compound, space group, method, result
Mg₂TiIr₄Ru₅W₂(120), "P2₁/m, #11", ML-RPBE, RPBE adsorption energy of H -0.74 eV
Cd₃In₃Sn₂₁Te₇S₁₅(20-1), "C2/m, #12", ML-r²SCAN, specific surface energy 0.22 J m⁻²